Estimates, from a fitted model

# ML-estimated highest zone-centre phonon frequency [cm⁻¹]; ML-estimated Young's modulus [GPa]; ML-estimated coefficient of thermal conductivity [W m⁻¹ K⁻¹]; ML-estimated atomic volume [Å³]
Li2PrNi | 370 31.7 18.0 19.9
Sr2Cl2O | 353 53 2.17 24
Cu2Te3 | 193 44.8 9.9 24
Ag3SbTe3 | 173 19.5 0.280 28
InP0.59Sb0.41 | 315 70 6.7 29
BiRuS | 381 177 6.0 19.3
Sr3SbBr3F6 | 449 47.4 0.68 20
Cu2CdSnO4 | 688 89 4.81 13.7